1. tetragonal Ba3InSe4Br [I4/mcm], Sc_Ba center: ML-r2SCAN+rVV10 with HSE06 band edges (remark: further charges may be stable) (0/1+) level relative to the valence band maximum 2.30 eV
2. monoclinic Cu2HgSnTeS3 [Cm], N_S center: ML-DD-RSH-CAM (remark: further charges may be stable) (0/1+) level relative to the valence band maximum 0.29 eV
3. cubic AlN [F-43m], O_N center: ML-r2SCAN with HSE06 band edges (remark: further charges may be stable) (0/1+) level relative to the valence band maximum 4.46 eV
4. orthorhombic CaB4S7 [Pmn21], Li_Ca center: ML-DD-RSH-CAM (remark: further charges may be stable) (0/1+) level relative to the valence band maximum 0.26 eV
5. rhombohedral NaNbO3 [R-3], Va_O center: ML-r2SCAN with HSE06 band edges (remark: further charges may be stable) (0/1+) level relative to the valence band maximum 3.96 eV
6. ZnSiN2 [Pna21], V on Si's site: ML-r2SCAN with HSE06 band edges (remark: further charges may be stable) (0/1+) level relative to the valence band maximum 2.50 eV
7. orthorhombic SrCa(CO3)2 [Pmc21], Cl_O center: ML-r2SCAN with HSE06 band edges (remark: further charges may be stable) (0/1+) level relative to the valence band maximum 3.67 eV
8. cubic SrS [Fm-3m], Cl_S center: ML-r2SCAN+rVV10 with HSE06 band edges (remark: further charges may be stable) (0/1+) level relative to the valence band maximum 3.42 eV
9. rhombohedral AlSe [R3m], As_Se center: ML-HSE06 (remark: further charges may be stable) (0/1+) level relative to the valence band maximum 0.06 eV
10. tetragonal Cd2GeSe4 [I-4], F_Se center: ML-r2SCAN+rVV10 with HSE06 band edges (remark: further charges may be stable) (0/1+) level relative to the valence band maximum 1.35 eV
11. YMoN3 [P21/m], interstitial Y: ML-r2SCAN with HSE06 band edges (remark: further charges may be stable) (0/1+) level relative to the valence band maximum 2.07 eV
12. tetragonal PbPdF4 [I4/mcm], Pb_i center: ML-HSE06 (remark: further charges may be stable) (0/1+) level relative to the valence band maximum 2.05 eV
13. BiRhSe [P213], N on Se's site: ML-r2SCAN with HSE06 band edges (remark: further charges may be stable) (0/1+) level relative to the valence band maximum 0.27 eV
14. tetragonal RuIn3 [P42/mnm], H_i center: ML-r2SCAN with HSE06 band edges (remark: further charges may be stable) (0/1+) level relative to the valence band maximum 0.54 eV
15. tetragonal InGaAs2 [P-4m2], Ni_Ga center: ML-r2SCAN+rVV10 with HSE06 band edges (remark: further charges may be stable) (0/1+) level relative to the valence band maximum 0.01 eV
16. triclinic SbB3S6 [P-1], S_B center: ML-HSE06 (remark: further charges may be stable) (0/1+) level relative to the valence band maximum 1.07 eV
17. tetragonal MgHfN2 [I41/amd], Li_i center: ML-DD-RSH-CAM (remark: further charges may be stable) (0/1+) level relative to the valence band maximum 1.98 eV
18. hexagonal MnZnTe2 [P63/m], Te_Zn center: ML-DD-RSH-CAM (remark: further charges may be stable) (0/1+) level relative to the valence band maximum 0.71 eV
19. monoclinic Zn4V2O9 [P21], Al_Zn center: ML-r2SCAN with HSE06 band edges (remark: further charges may be stable) (0/1+) level relative to the valence band maximum 2.96 eV
20. Y2SiO5 [C2/c], Zr on Y's site: ML-r2SCAN with HSE06 band edges (remark: further charges may be stable) (0/1+) level relative to the valence band maximum 5.42 eV
21. Cs3GaSb2 [C2/c], Sr on Cs's site: ML-r2SCAN+rVV10 with HSE06 band edges (remark: further charges may be stable) (0/1+) level relative to the valence band maximum 1.20 eV
22. orthorhombic Ba4MgSi2N6 [Fddd], Nd_Ba center: ML-r2SCAN with HSE06 band edges (remark: further charges may be stable; 4f levels left out) (0/1+) level relative to the valence band maximum 2.50 eV
23. rhombohedral K4Na2Si6Sn3Pb3O27 [R3], Va_O center: ML-DD-RSH-CAM (remark: further charges may be stable) (0/1+) level relative to the valence band maximum 3.60 eV
24. tetragonal Zn2SnSiP4 [I-4], vanadium-for-Sn substitution: ML-r2SCAN with HSE06 band edges (remark: further charges may be stable) (0/1+) level relative to the valence band maximum 0.18 eV